formula, space group, system, method, energy required to interchange two atoms on nearby lattice sites [eV]
tetragonal YRu2As2 (yttrium ruthenium arsenide), "I4/mmm, #139", "Ru_As–As_Ru double antisite, charge: 0", ML-r2SCAN, 3.3
Mg3V2O8, Cmce, "V and Mg on each other's sites, charge: 0", ML-r2SCAN, 3.4
Ca2InPdRu, C2/c, "In and Pd on each other's sites, charge: 0", ML-r2SCAN, 0.8
orthorhombic Sc4SiGePd2, "Amm2, #38", "Pd_Si–Si_Pd double antisite, charge: 0", ML-r2SCAN, 0.7
tetragonal VPd6Pt intermetallic, "P4/mmm, #123", "Pt_Pd–Pd_Pt double antisite, charge: 0", ML-r2SCAN, 0.0
cubic YGa2In intermetallic, "Fm-3m, #225", "In_Y–Y_In double antisite, charge: 0", ML-r2SCAN, 1.6
Hf2Ge3Si, Pmma, "Ge and Si on each other's sites, charge: 0", ML-r2SCAN, 0.0
monoclinic Sr2WO5 (strontium tungsten oxide), "C2/c, #15", "Sr_W–W_Sr double antisite, charge: 0", ML-r2SCAN, 5.1
orthorhombic Fe13Ga3 intermetallic, "Amm2, #38", "Fe_Ga–Ga_Fe double antisite, charge: 0", ML-r2SCAN, 0.0
orthorhombic In3Ga8 intermetallic, "Immm, #71", "Ga_In–In_Ga double antisite, charge: 0", ML-r2SCAN, 0.1
tetragonal Mg2SeS, "I-42d, #122", "S_Se–Se_S double antisite, charge: 0", ML-r2SCAN, 0.1
Li2Tb15Th3AlRh, Amm2, "Li and Rh on each other's sites, charge: 0", ML-r2SCAN, 0.3
cubic Sc7Ag36Te22 (scandium silver telluride), "Fm-3m, #225", "Ag_Sc–Sc_Ag double antisite, charge: 0", ML-r2SCAN+rVV10, 0.8
Mn3Sn2S2, R-3m, "Mn and Sn on each other's sites, charge: 0", ML-r2SCAN, 2.2
monoclinic C14H15FeNO2, "P21, #4", "Fe_N–N_Fe double antisite, charge: 0", ML-r2SCAN, 2.8
triclinic KNa13LaTcSi4O20, "P1, #1", "Tc_La–La_Tc double antisite, charge: 0", ML-r2SCAN, 2.4
tetragonal FeAl5 intermetallic, "I4/mcm, #140", "Fe_Al–Al_Fe double antisite, charge: 0", ML-r2SCAN, 1.0
trigonal CsNaZn2P2 (cesium sodium zinc phosphide), "P-3m1, #164", "Na_Cs–Cs_Na double antisite, charge: 0", ML-r2SCAN+rVV10, 1.6
cubic Hf3Cr3As2P, "I-43m, #217", "P_Cr–Cr_P double antisite, charge: 0", ML-r2SCAN+rVV10, 2.8
orthorhombic LaMgAgSn2 intermetallic, "Cmc21, #36", "Ag_Sn–Sn_Ag double antisite, charge: 0", ML-r2SCAN, 0.7
monoclinic SbB3O6, "C2, #5", "Sb_B–B_Sb double antisite, charge: 0", ML-r2SCAN, 3.0
AuIn15As16, I-43m, "In and Au on each other's sites, charge: 0", ML-r2SCAN, -0.2
IrCo, Pm-3m, "Co and Ir on each other's sites, charge: 0", ML-r2SCAN, 0.3
tetragonal MnRh2Pt intermetallic, "P4/mmm, #123", "Mn_Rh–Rh_Mn double antisite, charge: 0", ML-r2SCAN, 0.5
orthorhombic Rb(HF)(H2PO4), "Pna21, #33", "F_Rb–Rb_F double antisite, charge: 0", ML-r2SCAN, 2.5
cubic ScPd2Ga intermetallic, "Fm-3m, #225", "Ga_Sc–Sc_Ga double antisite, charge: 0", ML-r2SCAN, 1.1
cubic In3Co20B6 (indium cobalt boride), "Fm-3m, #225", "In_Co–Co_In double antisite, charge: 0", ML-r2SCAN, 1.2
Mo2Cr2C3, Cmmm, "Mo and Cr on each other's sites, charge: 0", ML-r2SCAN, 0.3
rhombohedral RhZnTi(PO4)3, "R3c, #161", "Rh_Ti–Ti_Rh double antisite, charge: 0", ML-r2SCAN, 0.4
monoclinic Mg2Zr6N9 (magnesium zirconium nitride), "C2, #5", "Zr_Mg–Mg_Zr double antisite, charge: 0", ML-r2SCAN, -0.3
orthorhombic SrNi5P3 (strontium nickel phosphide), "Cmcm, #63", "P_Ni–Ni_P double antisite, charge: 0", ML-r2SCAN, 3.0
tetragonal SrVH2O, "I4/mcm, #140", "single V ↔ H site swap, charge: 0", ML-r2SCAN+U, 5.8